Lu₂SiO₅ (C2/c), neutral silicon monovacancy, silicon chemical potential at its upper limit
functional: ML-r2SCAN meta-GGA
energy of formation: 13.69 eV

LiCuSi (Pnma)
functional: ML-r2SCAN meta-GGA
modulus of rigidity: 39.7 GPa

TaNb₃N₆ (Pmc2₁)
functional: ML-r2SCAN meta-GGA
predicted bandgap energy: 0.00 eV

tetragonal SrAu₂O₄(101) contacted by monoclinic Hf₂Te(001)
functional: ML-r²SCAN+rVV10 with HSE06 band edges
remark: this method failed a lab check
barrier height ΦBn: 1.03 eV

Si₀.₂₁₈₇₅Ge₀.₇₈₁₂₅–Si₀.₅Ge₀.₅ heterointerface, pseudomorphic on Si₀.₇₅Ge₀.₂₅(110)
functional: ML-HSE06 with spin–orbit coupling
remark: this method failed a lab check
conduction band step from Si₀.₂₁₈₇₅Ge₀.₇₈₁₂₅ to Si₀.₅Ge₀.₅: -0.05 eV

Na₄Ta₃NbO₁₂ (R3), sodium vacancy diffusion, ion charge: 1, path: the easiest
functional: ML-HSE06 on a learned potential's paths
E_mig: 1.14 eV

BaMnSc2S5 (Pnnm), Mn on Ba's site
functional: ML-r²SCAN+rVV10 with HSE06 band edges
remark: further charges may be stable
trap level Et − Ev (0/+): 0.37 eV

Ba₂GaNi₄ (P2₁/m)
functional: ML-r2SCAN meta-GGA
ħω_p: 2.22 eV

Zr₃N₂ (R3̄c)
functional: ML-r²SCAN+rVV10
predicted bandgap energy: 0.00 eV

Ca₄TiO₆ (R3̄c)
functional: ML-r2SCAN meta-GGA
αV/3 at 300 K: 13.3 10⁻⁶/K

Sr5MgSe6 (C2/m), (131) surface
functional: ML-r2SCAN meta-GGA
specific surface energy: 0.37 J m⁻²

PdZrTe₃ (301̄) surface (P2₁/m)
functional: ML-r²SCAN+rVV10
specific surface energy: 0.31 J m⁻²

Rb₄KCuO₃ (Immm)
functional: ML-r²SCAN+rVV10
conduction-band effective mass: 0.76 m0

LiCa₂Cl₅ (P1̄)
functional: ML-r²SCAN+rVV10
modulus of rigidity: 10.6 GPa

interface between Nb₃Ga and GaN(0001̄)
functional: ML-r2SCAN meta-GGA
interfacial energy γ: 0.49 J m⁻²

AgAuO₃ (Pbcn)
functional: ML-r²SCAN+rVV10
modulus of rigidity: 27.0 GPa

amorphous SiO2/HfO2 with an oxide layer of Ac, at 3.6×10¹⁴ cations/cm²
functional: ML-r2SCAN meta-GGA
remark: a learned potential made the glass; this method failed a lab check; the HfO2 is largely crystalline
shift in threshold voltage: -0.599 V

Y₅ZrMn₃CoNi₂ (I4/mmm)
functional: ML-r2SCAN meta-GGA
modulus of rigidity: 37.7 GPa

interface between TaPt₃ and In₂AsP(110)
functional: ML-r2SCAN meta-GGA
interfacial energy γ: 0.85 J m⁻²

RaTiO₃ (110) surface (P4mm), from the bulk band edges
functional: ML-r2SCAN meta-GGA
VBM depth below vacuum: 5.90 eV

tetragonal K₂MgH₄(001)/orthorhombic SrBi₂Ta₂O₉(100) stack
functional: ML-r²SCAN+rVV10
remark: this method failed a lab check
interface separation energy: 0.82 J m⁻²

amorphous Ge₀.₁Sb₀.₀₈Te₀.₃₁Se₀.₅₁
functional: ML-r²SCAN+D3
remark: a learned potential made the glass
formation energy per atom: -0.03 eV per atom

BaY₂SnSe₆ (Ima2)
functional: ML-r²SCAN+rVV10
average lattice thermal conductivity κL at 300 K without isotope scattering (Boltzmann transport equation, r2SCAN): 0.76 W/m·K

YIn₂N₃ (P6₃cm)
functional: ML-DD-RSH-CAM with spin-orbit coupling
predicted bandgap energy: 1.71 eV

cubic LaH₂(110)/fcc Cu(111) stack, coincidence cell 3
functional: ML-r²SCAN+rVV10
remark: this method failed a lab check
interface separation energy: 1.82 J m⁻²

V₂Ti₃O₆S₂ (001) surface (C2/m)
functional: ML-RPBE
ΔE_CO* (RPBE): -0.65 eV

Ca (P6₃/mmc), dilute W solute
functional: ML-r2SCAN meta-GGA
dissolution energy from the elemental solute: 2.32 eV

Y₂Si₂O₇ (P2₁/m), hydrogen interstitial defect, at the chemical potential limit most favorable to the defect
functional: ML-r²SCAN with HSE06 band edges
remark: further charges may be stable
defect formation energy at mid-gap: 1.36 eV

Ac₂Hf₃O₉ (001) surface (C2/m), from the bulk band edges
functional: ML-HSE06 hybrid DFT
VBM depth below vacuum: 6.33 eV

InAs₀.₇₅P₀.₂₅–Al₀.₃₇₅Ga₀.₆₂₅Sb heterointerface, pseudomorphic on GaSb(001)
functional: ML-HSE06 with spin–orbit coupling
remark: this method failed a lab check
conduction band step from InAs₀.₇₅P₀.₂₅ to Al₀.₃₇₅Ga₀.₆₂₅Sb: 1.12 eV

interface between La₃Sn₇ and GaN(0001)
functional: ML-r²SCAN with HSE06 band edges
remark: this method failed a lab check
barrier height ΦBn: 0.90 eV

amorphous Ga₀.₁₁Si₀.₁₂Se₀.₇₇
functional: ML-r²SCAN+D3
remark: a learned potential made the glass
formation energy per atom: -0.25 eV per atom